monoclinic Br2F2OTaTl in Cm, No. 8 by ML-r2SCAN+rVV10 => effective mass of electrons 1.4 m0
rhombohedral B7H36P7Si6 in R3m, No. 160 by ML-r²SCAN => effective mass of electrons 1.6 m0
monoclinic O6SrTiY2 in P2_1/c, No. 14 by ML-r²SCAN => effective mass of electrons 4 m0
triclinic O6RbTeW in P-1, No. 2 by ML-r2SCAN+U => effective mass of electrons 1.9 m0
orthorhombic AlBa3FO4 in Pnma, No. 62 by ML-r²SCAN => effective mass of electrons 1.1 m0
orthorhombic AgRbS3Th in Cmcm, No. 63 by ML-r2SCAN+rVV10 => effective mass of electrons 1.3 m0
triclinic C8H6F3N5S2 in P-1, No. 2 by ML-r2SCAN+rVV10 => effective mass of electrons 6 m0
monoclinic AgF5Zn in C2/c, No. 15 by ML-r²SCAN => effective mass of electrons 1.8 m0